Within ML-r²SCAN, a triclinic Y16Bi15CrO48(01-1) slab (No. 1) (from the bulk band edges) is found to have an ionization potential of 4.7 eV. tetragonal Cu4Zn8In (No. 139) was studied in ML-r²SCAN, where its formation energy equals 0.0 eV per atom.